Machine-learning estimates, not calculations

zinc-blende gallium phosphide (space group F-43m, no. 216), Si_{P}-F_{P} complex / ML-predicted hybrid DFT (HSE06) / pair binding energy (F_{P}•• + Si_{P}′ ⇌ (F_{P}-Si_{P})•, energy cost of separating the pair): 0.81 eV
HfO2 (space group Pca21), Al on Hf's site next to interstitial Ni / ML-estimated hybrid DFT (HSE06) / pair binding energy (Al_{Hf}× + Ni_{i}••• ⇌ (Al_{Hf}-Ni_{i})•••, energy cost of separating the pair): 1.9 eV
alpha-quartz SiO2 (space group P3221), vacancy of Si next to interstitial Cu / surrogate hybrid DFT (HSE06) / pair binding energy (EF at the VBM, energy cost of separating the pair): 1.34 eV
wurtzite aluminum nitride (space group P6_3mc, no. 186), Na_{Al}-Al_{N} complex / estimated hybrid DFT (HSE06) / pair binding energy (EF at the CBM, energy cost of separating the pair): -1.22 eV
monoclinic IGZO (space group P2/m, no. 10), Sr_{Zn}-Be_{In} complex, long-range-ordered alloy / ML-estimated hybrid DFT (HSE06) / pair binding energy (Be_{In}′ + Sr_{Zn}× ⇌ (Be_{In}-Sr_{Zn})′, energy cost of separating the pair): 0.49 eV
alpha-tin monoxide (space group P4/nmm, no. 129), Cl_{i}-Y_{Sn} complex / ML-estimated hybrid DFT (HSE06) / pair binding energy (neutral defects, energy cost of separating the pair): 1 eV
zinc-blende Si0.5Ge0.5, S_{Ge}-Be_{Ge} complex, long-range-ordered alloy / surrogate hybrid DFT (HSE06) / pair binding energy (neutral defects, energy cost of separating the pair): 2.59 eV
3C-SiC (space group F-43m), Te on C's site next to interstitial Co / ML-estimated hybrid DFT (HSE06) / pair binding energy (Te_{C}•• + Co_{i}• + 2 e⁻ ⇌ (Te_{C}-Co_{i})•, energy cost of separating the pair): -0.48 eV
alpha-quartz GeO2 (space group P3121), Si on Ge's site next to Ta on Ge's site / ML-predicted hybrid DFT (HSE06) / pair binding energy (Si_{Ge}× + Ta_{Ge}• ⇌ (Si_{Ge}-Ta_{Ge})•, energy cost of separating the pair): 0.06 eV
zinc-blende gallium arsenide (space group F-43m, no. 216), Ta_{Ga}-Si_{As} complex / surrogate hybrid DFT (HSE06) / pair binding energy (neutral defects, energy cost of separating the pair): 1.41 eV
2H-molybdenum disulfide, complex of the vanadium interstitial and a substitutional magnesium impurity at the molybdenum site / estimated hybrid DFT (HSE06) / pair binding energy (Mg_{Mo}′′′ + vanadium_{i}• ⇌ (Mg_{Mo}-vanadium_{i})′′, energy cost of separating the pair): 2.2 eV
BN (space group F-43m), Fe on B's site next to interstitial Na / ML-estimated hybrid DFT (HSE06) / pair binding energy (Fe_{B}′ + Na_{i}× ⇌ (Fe_{B}-Na_{i})′, energy cost of separating the pair): 1.68 eV
monoclinic zirconia, Na_{i}-P_{Zr} complex / estimated hybrid DFT (HSE06) / pair binding energy (neutral defects, energy cost of separating the pair): 2.11 eV
hexagonal gallium nitride, Ga_{i}-Li_{Ga} complex / estimated hybrid DFT (HSE06) / pair binding energy (neutral defects, energy cost of separating the pair): 7.82 eV
C (space group Fd-3m), Ge on C's site next to interstitial Cr / surrogate hybrid DFT (HSE06) / pair binding energy (Ge_{C}× + Cr_{i}× ⇌ (Ge_{C}-Cr_{i})×, energy cost of separating the pair): 0.86 eV
β-Si3N4 (space group P63/m), vacancy of Si next to interstitial Na / ML-predicted hybrid DFT (HSE06) / pair binding energy (neutral defects, energy cost of separating the pair): 6.2 eV